Surrogate-model predictions

TiC(100) (Fm-3m) on TiPtSn(110) (F-43m) | ML-estimated r2SCAN+rVV10 (remark: this method failed a lab check: work of separation) | interfacial work of separation: 2.31 J/m²